A fitted model's guesses for known or invented materials (not calculations):

Compound; Symmetry; System; Theory; Remark; Result
Nb in Mo at 450 K; -; -; ML-DFT-r2SCAN; -; ΔG_seg at grain boundaries -0.16 eV
La2PdPt4Sb3; Cm; -; ML-DFT-r2SCAN; -; ħω_p 3.23 eV
In0.25Ga0.75As0.25P0.75/Cd0.1875Zn0.8125Se heterojunction (substrate: GaAs(001)); -; -; ML-HSE06 + SOC; this method failed a lab check; conduction band offset ΔE_c (positive if lower in In0.25Ga0.75As0.25P0.75) -0.23 eV
C6O2Cl4; P21/c, monoclinic; -; ML-DFT-HSE06; -; estimated E_g 3.39 eV
CaLi2SnF8; Pm; -; ML-DFT-r2SCAN; -; electron effective mass m* 0.89 m_0
Ca2TiSe4(010) surface; Pbca, orthorhombic; -; ML-DFT-r2SCAN; -; ionization energy 5.68 eV
Sc2MoO6; P4_2/mnm; Sm-for-Sc substitution, under the most favorable growth conditions for the defect; ML-r2SCAN with HSE06 band edges; further charges may be stable; formation energy with the Fermi level at midgap 1.25 eV
ScHS; I41md, tetragonal; (Sc_S + S_Sc) defect complex, charge: 0; ML-r2SCAN+rVV10; -; total energy change on exchanging the positions of two nearby atoms 9.58 eV
CuAu(101)–MgCO3(10−14) interface; -; -; ML-r2SCAN+rVV10; this method failed a lab check; W_sep 0.48 J m⁻²
Th2Ti2Cu2O(111) surface; I4/mmm, tetragonal; -; ML-DFT-r2SCAN; -; work function φ 3.37 eV
Ca3YMg6Si8; P1, triclinic; -; ML-DFT-r2SCAN; -; G 42.1 GPa
MgIn4P4S; R3m, rhombohedral; S_P defect; ML-r2SCAN+rVV10 with HSE06 band edges; further charges may be stable; (+1/0) defect level above the top of the valence band 1.64 eV